Rough figures, taken from calculations and perturbed at random

approximate HSE06 run on zinc-blende InP in F-43m, N on P's site next to interstitial H finished: donor ionization energy (+/0) = 0.36 eV
approximate HSE06 run on baddeleyite (zirconia), missing Zr atom (v_Zr) (remark: the host may rearrange around v_Zr(0); the host may rearrange around v_Zr(-1); v_Zr can rearrange into a lower defect) finished: E_c − ε(0/-) = 3.43 eV
approximate HSE06 run on rhombohedral LaAlO3 in R-3c, F on O's site next to a vacancy of Al (remark: the host may rearrange around F_O–v_Al(+2); the host may rearrange around F_O–v_Al(+1)) finished: E_c − ε(2+/+) = 4.89 eV
approximate HSE06 run on o-hafnium oxide in Pca2_1, #29, F substituting for O neighboring Sr substituting for Hf (F_O–Sr_Hf) (remark: the host may rearrange around F_O–Sr_Hf(+1)) finished: E_c − ε(+/-) = 4.92 eV
approximate HSE06 run on wurtzite gallium nitride, B substituting for Ga neighboring Mn substituting for Ga (B_Ga–Mn_Ga) finished: E_c − ε(0/-) = 1.65 eV
approximate HSE06 run on β-Si3N4 in P63/m, P on Si's site next to P on Si's site (remark: some electrons of P_Si–P_Si(-4) may be the host's own; P_Si–P_Si(-4) may not be converged) finished: E_c − ε(2-/4-) = 0.47 eV
approximate HSE06 run on β-Ga2O3 in C2/m, C on O's site next to Ge on Ga's site (remark: C_O–Ge_Ga(+5) may not be converged; the host may rearrange around C_O–Ge_Ga(+5)) finished: E_c − ε(5+/+) = 3.91 eV
approximate HSE06 run on BN in F-43m, vacancy of B next to a vacancy of N finished: E_c − ε(0/-) = 2.98 eV